Rough figures, taken from calculations and perturbed at random

formula & system & method & remark & result \\
\hline
Si-I & Zn on Si's site next to interstitial O & approximate HSE06 & - & 0/-1 thermodynamic level (from VBM) 0.93 eV \\
alpha-Al2O3 & complex of a Cl atom occupying an O site and F on the O site & approximate HSE06 & a lower state of Cl_O–F_O(+3) may be missing & E(+3/+2) − E_VBM 0.49 eV \\
monoclinic ZrO2 & C in place of one O atom next to Si substituting for Zr & approximate HSE06 & - & (+2/-2) level measured from the valence band maximum 3.31 eV \\
alpha-quartz SiO2 & interstitial O & approximate HSE06 & - & location of ε(-1/-2) above the valence band edge 4.5 eV \\